Please note that all values here are machine-learned estimates of the indicated method's results, not actual calculations or measurements. Some random noise has been added.

We report the estimated HSE pair binding energy for neutral pair from neutral constituents (> 0 is attractive) for interstitial Ta next to interstitial vanadium in tetragonal SrTiO3 (I4/mcm) as 1.7 eV.
System: iron(110) deposited over a sheet density of 8.4e14 Cl atoms per cm² on BaO-terminated barium titanate (001) (remark: not checked against measurements); functional: estimated r²SCAN; impurity-modified work of separation: 0.0 J/m2.
We consider diamond-cubic germanium (Fd-3m, no. 227) containing Cr at an interstitial site attached to a monovacancy with two Bi substituted in its first shell (remark: all defects neutral), for which the estimated HSE binding energy of the added interstitial is 1.69 eV.
If estimated r²SCAN+rVV10 is used for an interface holding 5.5 atoms/nm² of O between gold(111) and hafnium nitride (110) (remark: this method has passed no lab check, and failed one on pairs that react), the resulting interfacial work of separation (both surfaces relaxed, impurity retained by the one that binds it more strongly) is 1.19 J/m2.
The estimated r²SCAN functional places the work of separation (relaxed separated slabs minus the joined interface, per unit area, with the impurity on its preferred side) for the platinum(111)/corundum-structured alumina(0001) boundary decorated with an amount of N equivalent to 1/2 ML (remark: not checked against measurements) at 0.1 J/m2.
With the estimated HSE functional, the binding energy (positive if they attract) (between neutral defects) for the Cl–B complex (Clᵢ–Bᵢ) in diamond-cubic germanium works out to about 1.4 eV.
Checked the estimated r²SCAN relaxed interfacial work of separation for molybdenum monoboride (112) coated with copper(001), with a sheet density of 5.2e14 F atoms per cm² at the boundary (remark: not checked against measurements) and got 1.5 J/m2.
The estimated r²SCAN+rVV10 number for the relaxed work of separation (impurity left on the energetically preferred surface) of a film of silver(111) on W-terminated tungsten carbide (0001) with N at a coverage of 0.86 ML at the interface (remark: this method has passed no lab check, and failed one on pairs that react) is 1.9 J/m2.
Applied to a layer of tin(100) on a substrate of ceria(111) with 8.7 atoms of B per square nanometre sandwiched between them (remark: this method failed a lab check: a work of adhesion's change between two substrates), estimated r²SCAN+rVV10 gives the relaxed work of separation (cost per unit area of detaching the film, with the impurity on the more favourable face) as 0.8 J/m2.
Estimated r²SCAN interfacial work of separation (both surfaces relaxed, impurity retained by the one that binds it more strongly) for an overlayer of bismuth(0001) on platinum silicide (111) with Cl at an areal density of 5.3 nm^-2 at the buried interface (remark: not checked against measurements): 0.0 J/m2.
We consider an interstitial N atom at the interface of silicon(111) with an overlayer of NiGa (remark: an idealized interface), for which the estimated r²SCAN segregation energy (energy change on moving the dopant from inside the semiconductor to its most stable interface site) is -1.7 eV.
Question: For In on Si's site next to interstitial Zr in zinc-blende SiGe (F-43m, an ordered alloy), what is the complex binding energy (positive = bound) for neutral pair from neutral constituents in estimated HSE? Answer: 1.6 eV.
For the association energy for neutral defects (energy cost of separating the pair) for As on Ge's site next to S on Ge's site in zinc-blende SiGe (F-43m, an ordered alloy), the estimated HSE value is about 0.1 eV.
